Estimates, from a fitted model

For each compound: ML-estimated static dielectric constant; ML-estimated electronic permittivity; ML-estimated Debye temperature θ_D [K]; ML-estimated melting temperature [kelvins]
La$_{3}$Cu$_{2}$Br$_{13}$, 8.4 4.13 154 786
FeTb2Se4, 15.4 7.6 226 1668
Gd$_{0.97}$Bi$_{0.03}$VO$_{4}$, 11.5 4.09 393 1975
NbRuAlS$_{6}$, 14.1 10.8 320 1276
CeK$_{2}$Mo$_{3}$O$_{12}$, 8.9 3.48 288 1231
KBiMoWO$_{8}$, 25.0 4.71 271 1164
Sr$_{4}$TbBi$_{3}$O$_{10}$ (#8), 21.6 4.46 284 1516
Ba6La2Pr3Ta5O26, 35.4 4.33 350 2166
Zn$_{3}$Bi$_{2}$S$_{6}$, 29.8 8.6 231 1149
Ba4Ti3Al2Te3O22, 16.4 3.82 411 1628
CsNdSb$_{2}$O$_{7}$ (#26), 15.4 3.60 389 1676
I2Pt, 8.2 7.9 120 798
NaTbH2C2SO9 (P21/c), 6.9 2.65 373 856
B$_{2}$TeSe$_{2}$, 6.8 6.1 201 850
Mo$_{2}$Nd$_{2}$O$_{9}$, 15.5 4.39 362 1691
CaCo$_{0.92}$Gd$_{0.0096}$Al$_{0.1504}$Si$_{1.92}$O$_{6}$, 8.4 2.96 608 1666
Li$_{2}$HfSO$_{6}$, 12.0 3.06 488 1481
HoCuO$_{3}$, 15.0 6.5 421 1749
MnCu$_{6}$O$_{8}$, 11.1 6.9 381 1350
Mo$_{4}$P$_{2}$O$_{15}$, 7.9 4.02 408 1036
Ca$_{5}$V$_{2.93}$Nb$_{1.07}$O$_{15}$, 11.9 3.69 453 1553
La$_{2}$Be$_{2}$SiO$_{7}$, 13.3 3.50 536 1930
Sr$_{2}$H$_{2}$RhBr$_{5}$, 7.6 3.47 164 788
AgO$_{3}$, 8.5 7.2 249 558
Mg$_{0.8}$Ca$_{1.2}$CoSi$_{2}$O$_{7}$, 9.0 2.83 568 1652
Ca$_{4}$ScB$_{3}$O$_{10}$, 10.7 3.04 566 1735
AlFeSnO$_{5}$, 13.4 4.05 594 1743
Ba$_{2}$CaGe$_{2}$O$_{7}$, 10.3 3.09 362 1766
YZnPO$_{5}$, 10.2 3.14 470 1604
LiTe$_{2}$O$_{5}$, 19.0 4.17 296 975
GdY3Ta2O11, 20.2 4.27 461 2415
MnTeCuO$_{6}$, 14.7 6.3 499 1277